Surrogate-model predictions

With ML-predicted r²SCAN+rVV10, we obtain for an Au(111)/Cu2ZnGeSe4(101) stack (remark: this method failed a lab check: work of separation) a work of interfacial separation of 1.2 J/m².

With ML-predicted r²SCAN+rVV10, we obtain for a LiGa(111)/Rb2PbCl6(111) stack (remark: this method failed a lab check: work of separation) a work of interfacial separation of 2.01 J/m².

Calculations on a CoGe2(110)/Ho(0001) stack with ML-predicted r²SCAN+rVV10 yield a work of interfacial separation of 3.61 J/m².

Calculations on a ScB12(111)/W2C(010) stack with ML-predicted r²SCAN+rVV10 yield a work of interfacial separation of 5.36 J/m².

With ML-predicted r²SCAN+rVV10, we obtain for an Os(0001)/LiF(100) stack (remark: this method failed a lab check: work of separation) a work of interfacial separation of 0.42 J/m².

Calculations on a MnAs(10-10)/Ru(0001) stack with ML-predicted r²SCAN+rVV10 yield a work of interfacial separation of 2.86 J/m².

With ML-predicted r²SCAN+rVV10, we obtain for R-3m Y2C(0001) on C2/m ZnV2O6(001) (remark: this method failed a lab check: work of separation) a work of interfacial separation of 3.07 J/m².

Calculations on a TaMoN(001)/Gd3GaO6(110) stack with ML-predicted r²SCAN+rVV10 (remark: this method failed a lab check: work of separation) yield a work of interfacial separation of 1.2 J/m².

With ML-predicted r²SCAN+rVV10, we obtain for a HgF2(110)/DyCl3(010) stack a work of interfacial separation of 0.29 J/m².

With ML-predicted r²SCAN+rVV10, we obtain for a NbGa3(001)/BaWO4(112) stack (remark: this method failed a lab check: work of separation) a work of interfacial separation of 0.86 J/m².

With ML-predicted r²SCAN+rVV10, we obtain for a Zr3AlN(001)/Ge(111) stack (remark: this method failed a lab check: work of separation) a work of interfacial separation of 2.45 J/m².

Calculations on a Mo(110)/CrSi2(10-10) stack with ML-predicted r²SCAN+rVV10 (remark: this method failed a lab check: work of separation) yield a work of interfacial separation of 4.7 J/m².

With ML-predicted r²SCAN+rVV10, we obtain for a Ni3Sn4(20-1)/MnAs(10-10) stack a work of interfacial separation of 1.69 J/m².

With ML-predicted r²SCAN+rVV10, we obtain for an Ir4Si5(001)/Pr2O2S(0001) stack (remark: this method failed a lab check: work of separation) a work of interfacial separation of 1.58 J/m².

With ML-predicted r²SCAN+rVV10, we obtain for a RbN3(001)/CdGeAs2(101) stack a work of interfacial separation of 0.54 J/m².

With ML-predicted r²SCAN+rVV10, we obtain for Fd-3m TiW(110) [bcc (110)] on Pnma TiSi(210) a work of interfacial separation of 3.8 J/m².

With ML-predicted r²SCAN+rVV10, we obtain for Ga(010) on Ta2Si(101) (CuAl2 structure) (remark: this method has passed no lab check, and failed one on pairs that react) a work of separation (WoS) of 3.06 J/m².

Calculations on P6/mmm LaCu2(0001) on Fm-3m PbS(111) with ML-predicted r²SCAN+rVV10 (remark: this method failed a lab check: work of separation) yield a work of interfacial separation of 2 J/m².

With ML-predicted r²SCAN+rVV10, we obtain for Fd-3m LuIr2(111) on P6422 TaSi2(10-11) a work of interfacial separation of 4.45 J/m².

With ML-predicted r²SCAN+rVV10, we obtain for an AlB2(10-11)/BaHCl(001) stack (remark: this method failed a lab check: work of separation) a work of interfacial separation of 0.41 J/m².

Calculations on a Re(0001) coating on sinoite-type Si2N2O(110) with ML-predicted r²SCAN+rVV10 (remark: this method failed its lab check) yield a work of separation (WoS) of 2.28 J/m².

With ML-predicted r²SCAN+rVV10, we obtain for I4/mcm Ta2B(001) on Pm-3m CsCl(100) (remark: this method failed a lab check: work of separation) a work of interfacial separation of 0.88 J/m².

Calculations on an As2Se3(010)/SnSe(010) (Cmcm) stack with ML-predicted r²SCAN+rVV10 yield a work of interfacial separation of 0.35 J/m².

With ML-predicted r²SCAN+rVV10, we obtain for a Sn(101)/Ba3V2O8(0001) stack (remark: this method failed a lab check: work of separation) a work of interfacial separation of 0.39 J/m².

Calculations on a hexagonal YSi2(11-20)/CdSnP2(110) stack with ML-predicted r²SCAN+rVV10 (remark: this method failed a lab check: work of separation) yield a work of interfacial separation of 0.93 J/m².

Calculations on P-3m1 Pr2O2Se(01-11) on Pnma LaAsTe(001) with ML-predicted r²SCAN+rVV10 yield a work of interfacial separation of 1.03 J/m².

With ML-predicted r²SCAN+rVV10, we obtain for a Cs(100)/cubic CsPbBr3(100) stack (remark: this method failed a lab check: work of separation) a work of interfacial separation of 0.62 J/m².

Calculations on a Pt2Te3(0001)/β-Co(111) stack with ML-predicted r²SCAN+rVV10 yield a work of interfacial separation of 1.54 J/m².

With ML-predicted r²SCAN+rVV10, we obtain for a Nb(110)/RbTbSe2(10-14) stack (remark: this method failed a lab check: work of separation) a work of interfacial separation of 1.28 J/m².

Calculations on a SrMg2Bi2(10-11)/cubic C(111) stack with ML-predicted r²SCAN+rVV10 yield a work of interfacial separation of 1.48 J/m².

Calculations on a Nb4N5(001)/TiB2(10-12) stack with ML-predicted r²SCAN+rVV10 yield a work of interfacial separation of 3.65 J/m².

With ML-predicted r²SCAN+rVV10, we obtain for an YB2(10-11)/PbI2(0001) stack (remark: this method failed a lab check: work of separation) a work of interfacial separation of 0.58 J/m².